Estimated by a model fitted to DFT

P63/mmc Hf(0001) on I4/mcm TlInTe2(100) | surrogate r2SCAN+rVV10 (remark: this method failed a lab check: work of separation) | ideal work of separation 1.8 J m⁻²
film of R-3c LaCuO3(11-20) on P6/mmm YbSi2(10-11) | surrogate r2SCAN+rVV10 | ideal work of separation 3.84 J m⁻²
Pnma PtSi(011) on P4/mmm NbIr(101) | surrogate r2SCAN+rVV10 | ideal work of separation 3.4 J m⁻²
Al3Sc(111)/Ta-terminated TaN(0001) (tungsten carbide structure) stack | surrogate r2SCAN+rVV10 (remark: this method has passed no lab check, and failed one on pairs that react) | ideal work of separation 4.26 J m⁻²
film of Pa-3 MgTe2(110) on Immm RbO(001) | surrogate r2SCAN+rVV10 | ideal work of separation 0.4 J m⁻²
film of Pm-3m KMgH3(110) on R-3m RbLaO2(10-14) | surrogate r2SCAN+rVV10 | ideal work of separation 0.4 J m⁻²
film of Fm-3m Pt(100) on P-3m1 Ba3MgNb2O9(01-11) | surrogate r2SCAN+rVV10 (remark: this method failed a lab check: work of separation) | ideal work of separation 1.99 J m⁻²
film of R-3m PdCoO2(0001) on F-43m VFeSb(100) | surrogate r2SCAN+rVV10 (remark: this method failed a lab check: work of separation) | ideal work of separation 3.9 J m⁻²
film of Pm-3m LaPb3(110) on Pm-3m ScRh3(111) | surrogate r2SCAN+rVV10 | ideal work of separation 2.63 J m⁻²
film of P-62m TaN(10-10) on Fm-3m ScB12(111) | surrogate r2SCAN+rVV10 | ideal work of separation 5.36 J m⁻²
film of Fm-3m Ni(110) on P6/mmm LaCu2(10-11) | surrogate r2SCAN+rVV10 | ideal work of separation 3.39 J m⁻²
film of F-43m CdTe(111)B on P-3m1 SrMg2Sb2(0001) | surrogate r2SCAN+rVV10 | ideal work of separation 0.81 J m⁻²